{"formula": "KLiTlF5", "sg": "C2/c", "xc": "ML-DFT (r2SCAN)", "hole mass [m_0]": 8.3}
{"formula": "RuGaBa2O6", "sg": "Fm-3m", "xc": "ML-DFT (r2SCAN)", "hole mass [m_0]": 2.70}
{"formula": "ordered Ba3In4Te1.5Se7.5", "sg": "Pna2_1", "xc": "ML-r²SCAN+rVV10", "hole mass [m_0]": 2.58}
{"formula": "ordered Zr0.75Ti0.25O2", "sg": "P3", "xc": "ML-r²SCAN+U+rVV10", "hole mass [m_0]": 3.3}